ML estimates for real and hypothetical materials

ML-DFT (r2SCAN) gives tetragonal Al1 Bi3 Na1 Tl1 [P4/nmm] a modulus of rigidity (G) of 9.0 GPa.

ML-DFT (r2SCAN) gives monoclinic Nb1 Pb7 Sn8 Te16 [Cm] a modulus of rigidity (G) of 19.1 GPa.

ML-HSE06 with spin–orbit coupling gives the interface of In0.1875Al0.8125As0.75P0.25 with GaAsP (P fraction 0.8125), pseudomorphic on InP(001) (remark: this method failed a lab check) a conduction band offset of GaAs0.1875P0.8125 with respect to In0.1875Al0.8125As0.75P0.25 of -0.24 eV.

ML-DFT (r2SCAN) predicts that TiIr3 on CdZnTe2(110) has an interfacial energy of 1.16 J/m2.

ML-r²SCAN with HSE06 band edges gives VNi2Ga on Ge(100) (remark: this method failed a lab check) an n-type Schottky barrier of 0.48 eV.

ML-hybrid DFT (HSE06) predicts that cubic SbAs (antimony arsenide) [F-43m] has a predicted band-gap energy of 0.19 eV.

ML-r²SCAN+rVV10 with HSE06 band edges gives the IrO2(110)/cubic SrZrO3(100) interface (remark: this method failed a lab check) an n-type Schottky barrier of 2.94 eV.

ML-r²SCAN+rVV10 predicts that a-In0.54Ge0.05Si0.22Te0.19 (remark: a learned potential made the glass) has a Young's modulus of 43.3 GPa.

ML-DFT (r2SCAN) predicts that orthorhombic Na2SeO4 (disodium selenate) [Fddd] has a ΔEf of -1.45 eV/atom.

ML-DFT (r2SCAN) predicts that ZrAuIn [F-43m] has a r2SCAN-BTE orientationally averaged lattice thermal conductivity at 300 K in the isotopically pure limit of 13.3 W/m-K.

ML-DFT (r2SCAN) predicts that tetragonal La3 Nd1 Sb2 Se2 [P4/nmm] has a resistivity ρ at 300 K of 29.8 μΩ·cm.

ML-DFT (r2SCAN) gives amorphous Si82Zr11Ca7 oxide (remark: a learned potential made the glass) a dielectric constant κ (static) of 5.32.